Machine-learning estimates, not calculations

Within ML-predicted HSE06, Mg on Sn's site next to interstitial C in rutile SnO2 is found to have a fixed-charge binding energy for Mg_Sn(-2) + C_i(+2) → Mg_Sn–C_i(0) of 2.99 eV.

Within ML-estimated HSE06, I on O's site next to Sc on Si's site in hafnon (HfSiO4) (remark: shallow levels aren't counted) is found to have a charge transition level (0/-2) below the conduction band minimum of 1.06 eV.

Within ML-HSE06, a complex of Ag at a Ga site and Be at an In site in crystalline InGaZnO4, with Ga and Zn ordered in rows (remark: shallow levels aren't counted) is found to have a -1/-2 level, VBM-referenced of 1.41 eV.

Within ML-predicted HSE06, Sb replacing a C atom paired with Si in place of one C atom in cubic diamond (C) is found to have a binding energy associated with Sb_C(+1) + Si_C(0) + h⁺ → Sb_C–Si_C(+2) of -2.53 eV.

Interstitial Cr next to interstitial K in HfZrO4 (Pc) (an ordered alloy) was studied in estimated HSE06 (remark: shallow levels aren't counted), where its position of the 0/-1 level above the VBM equals 4.95 eV.

A single S atom replacing Si and the Sb-on-Si substitution on neighbouring sites in 4H-SiC was studied in estimated HSE06, where its E_B (neutral) equals 0.5 eV.

The vanadium interstitial paired with a carbon atom occupying an indium lattice site in CuAu-I ordered InGaAs2 (P-4m2, no. 115) (modeled as an ordered alloy) was studied in surrogate hybrid DFT (HSE06) (remark: shallow levels aren't counted), where its E(3+/2+) - E_VBM equals 0.03 eV.

Mo at a site normally held by Al and the Al monovacancy on neighbouring sites in wurtzite AlN was studied in ML-HSE06 (remark: shallow levels aren't counted), where its 0/-1 transition level relative to the CBM (downward) equals 3.29 eV.

Within surrogate r2SCAN, Se on O moving with a neighbouring V_O in the -2 charge state in ZrO2 (monoclinic) is found to have a migration energy of 3.11 eV.

Sb on In's site next to a vacancy of P in zinc-blende InP (F-43m) was studied in surrogate HSE06 (remark: shallow levels aren't counted), where its ε(+2/+1) above the valence band maximum equals 0.43 eV.

Within estimated HSE06, Sc on In's site next to Si on In's site in c-In2O3 is found to have a defect-pair binding energy for Sc_In(0) + Si_In(+1) → Sc_In–Si_In(+1) of 0.16 eV.

Si substituting for O with Al occupying one Si site as its nearest neighbour in alpha-quartz SiO2 (P3221) was studied in estimated HSE06, where its pair binding energy at total charge +4 equals 6.18 eV.

Vacancy-assisted diffusion of substitutional vanadium on N sites in rock salt TiN was studied in surrogate r2SCAN, where its migration barrier equals 3.74 eV.

Within ML-r2SCAN, migration of interstitial Nb in GaN (P63mc) (wurtzite, charge +4) is found to have a rate-limiting migration barrier of 1.78 eV.

Within ML-HSE06, S on the As sublattice next to Hf substituting for Ga in zinc-blende GaAs (F-43m) (remark: shallow levels aren't counted) is found to have a thermodynamic +2/0 level above the valence band of 1.04 eV.

Within ML-HSE06, substitutional P on the O sublattice beside an In atom occupying a Sn site in romarchite (SnO) (remark: shallow levels aren't counted) is found to have a thermodynamic charge transition level (0/-1) from the valence band of 0.31 eV.

Within ML-HSE06, vanadium migration by the interstitial mechanism in ZnO (P63mc) (wurtzite, charge 0) is found to have a migration barrier of 1.03 eV.

A complex of carbon replacing a strontium atom and antimony at a titanium site in tetragonal SrTiO3 was studied in ML-predicted HSE06 (remark: shallow levels aren't counted), where its +4/+3 transition level relative to the CBM (downward) equals 3.01 eV.

Sr on Y's site next to Sr on Y's site in cubic Y2O3 was studied in ML-estimated HSE06, where its binding energy (positive if they attract) (between neutral defects) equals 0.57 eV.

One Zn atom in place of a host Mg atom adjacent to Sr on the Mg sublattice in rock-salt MgO was studied in ML-estimated HSE06 (remark: shallow levels aren't counted), where its transition level above valence band (+1/0) equals 0.99 eV.

Si-site Mg with an adjacent Si vacancy in TiSi2 (Fddd) (C54) was studied in ML-predicted r2SCAN, where its diffusion barrier equals 1.25 eV.

A complex of a Ba atom occupying a Hf site and substitutional La on the Hf sublattice in HfO2 (Pca21) was studied in ML-estimated HSE06 (remark: shallow levels aren't counted), where its 0/-1 level below the conduction band minimum equals 5.19 eV.

Within surrogate r2SCAN, the 0 state of interstitial Co atoms in SiGe, ordered as zinc blende (the real alloy is random) is found to have a diffusion barrier of 0.39 eV.

Within ML-estimated HSE06, a chromium interstitial beside a missing oxygen atom in rutile GeO2 (P42/mnm) (remark: shallow levels aren't counted) is found to have a +5/+4 charge-state transition energy above the VBM of 0.61 eV.

Te in interstitial configuration with charge 0 in Ga2O3 (C2/m) (β-phase) was studied in ML-r2SCAN, where its activation energy for migration equals 0.42 eV.

Within surrogate HSE06, C on Ti's site next to interstitial Fe in anatase TiO2 (remark: shallow levels aren't counted) is found to have a thermodynamic +3/+2 level above the valence band of 1.72 eV.

Within ML-predicted HSE06, a nearest-neighbor pair of a H atom at an interstitial site and Br replacing a S atom in 2H-WS2 (P63/mmc) is found to have a binding energy evaluated at the conduction band's bottom of 0.81 eV.

Substitutional Ag on the Si sublattice next to a Si vacancy in c-Si was studied in estimated HSE06, where its binding energy when E_F lies at the conduction band's bottom equals 2.84 eV.

Within ML-estimated HSE06, Na on Mo's site next to interstitial C in molybdenite (MoS2) (P63/mmc) (remark: shallow levels aren't counted) is found to have a transition level above valence band (+1/0) of 0.25 eV.

Within estimated HSE06, Si atom at an interstitial site with charge +4 in zinc-blende ZnSe is found to have a migration barrier of 1.52 eV.

Mobile interstitial Ge carrying total charge 0 in cubic BN was studied in ML-predicted r2SCAN, where its migration energy equals 1.63 eV.

A complex of Mg at a site normally held by Al and Mg at a site normally held by Al at nearest-neighbour separation in theta-Al2O3 (C2/m) was studied in ML-estimated HSE06 (remark: shallow levels aren't counted), where its 0/-1 ionization level above the VBM equals 0.74 eV.